Estimates, from a fitted model

CsZnAsS3 has a room-temperature ML-estimated bandgap of 2.64 eV.
Right, the ML-estimated ΔH_f of Ni2Ti3Ge is -0.65 eV/atom.
The ML-estimated energy gap of ZnLaAlSe4 equals 3.0 electron volts.
This thesis concerns Mo0.9W0.1S0.28Se1.72, which has an ML-estimated band gap of 1.7 eV.
entry: cubic Be3Al2(SiTe4)3 (Ia-3d, No. 230) | ML-estimated elastic constant C11 | 51 GPa
ML-estimated linear thermal expansion coefficient of hexagonal Hf3GeSi2 (P63/mmc, No. 194) at 300 K: 3.6 10⁻⁶/K
Does anyone have the ML-estimated lattice component of the thermal conductivity of Tb2Zn2Hg handy?
It's 4.41 W m⁻¹ K⁻¹.
The ML-estimated E_g of OFe2Se is 1.07 eV at ambient temperature.
Per our discussion, tetragonal Cu2HgGe0.5Sn0.5Se4 [I-42m, No. 121] has an ML-estimated band gap E_g of 0.57 eV.
The ML-estimated band gap characteristic of HgGeSe4Ag2 is 1.11 eV.
Similarly, the ML-estimated tensile modulus of ScTaZrNbC4 is 450 gigapascals.
Recall that the ML-estimated formation enthalpy of cubic InCo2Mn (Fm-3m, No. 225) is -0.10 eV/atom.
SrCoF4 -> ML-estimated static relative permittivity: 5.8
Furthermore, Ho11.14PdAl1.86 exhibits an ML-estimated elastic constant C12 of 26.5 GPa.
RT ML-estimated enthalpy of formation ΔH_f of Tl2O2: -0.77 eV per atom
Under ambient conditions, PCl3F6 has an ML-estimated bulk modulus B of 6.0 gigapascals.